ML estimates for materials that may not exist (not simulated directly)

Formula & Theory & Remark & Formation energy per atom (ΔE_f) [eV/atom] \\
\hline
glassy Al₀.₇Ge₀.₂₁Sr₀.₀₉O₁.₁₇N₀.₂₆ & ML-r²SCAN & a learned potential made the glass & -2.56 \\